crystal  functional  interface energy per unit area [J m-2]
O-terminated diamond(001) with a ZrGa overlayer  ML-DFT (r2SCAN)  -4.83
W2B on Si(111), with segregated S  ML-DFT (r2SCAN)  1.38
BAs(001) with a RuGa overlayer  ML-DFT (r2SCAN)  0.87
GaAs(001) with a CaAl2 overlayer  ML-DFT (r2SCAN)  -0.30